Machine-learning estimates for materials that may not exist (not calculations).

When In2RbPdF6 (space group #139) is calculated with ML-DFT-HSE06, the predicted least direct gap is 2.67 eV.

When Cr2CoNi3 (space group Cmmm) is calculated with ML-DFT-r2SCAN, the elastic constant (C11) is 251 GPa.